These calculated values have been blurred a little, so none is exact

{"formula": "corundum Al2O3", "sg": "R-3c, no. 167", "case": "Ru_i migration, q=+1, unpaired electrons: 1", "xc": "approximate r²SCAN", "migration energy in the (0 0 1) plane [eV]": 2.43}
{"formula": "orthorhombic HfO2", "sg": "Pca2_1, no. 29", "case": "N substitutional on O adjacent to an Y substitutional on Hf", "xc": "approximate HSE06", "(+1/+2) charge transition level above the VBM [eV]": 1.67}
{"formula": "HfZrO4", "sg": "Pc", "case": "C on O's site next to Ti on Hf's site, an ordered alloy", "xc": "approximate HSE06", "E_bind (energy cost of separating the pair) for (C_O-Ti_Hf)[−2] from C_O[−2] + Ti_Hf[0] [eV]": 0.63}